Estimated by a model fitted to DFT

Calculations on a pair made of Ba substituting for Mo and a S-on-Mo antisite in 2H-MoS₂ with surrogate HSE06 yield a binding energy of the complex (isolated defects minus complex) for (Ba(Mo)–S(Mo))²⁻ from Ba(Mo)²⁻ + S(Mo)⁰ of 1.1 eV.

Calculations on Ca on Ga's site next to Ge on Ga's site in wurtzite GaN (P63mc) with surrogate HSE06 yield a binding energy of the complex (isolated defects minus complex) for (Ca(Ga)–Ge(Ga))⁰ from Ca(Ga)⁻ + Ge(Ga)⁺ of 0.56 eV.

With surrogate HSE06, we obtain for a pair made of Be substituting for Si and the N vacancy in β-Si₃N₄ (P6₃/m, no. 176) (remark: shallow levels aren't counted) a (+/2+) CTL above the VBM of 0.01 eV.

With ML-predicted HSE06, we obtain for a pair made of Ag substituting for Hf and Si substituting for Hf in monoclinic HfO₂ (P2₁/c, no. 14) a binding energy of the complex (isolated defects minus complex) for (Ag(Hf)–Si(Hf))⁺ from Ag(Hf)⁰ + Si(Hf)⁺ of 0.95 eV.